ML-DFT (r2SCAN) gives V2IrPd (No. 123) a r.m.s. Fermi speed of 3.79 ×10⁵ m/s.

ML-DFT (r2SCAN) predicts that LaPr8S6I3N2F6 (No. 2) (T/K = 300) has a lattice thermal conductivity of a polycrystal with 100 nm grains of 1.01 W m-1 K-1.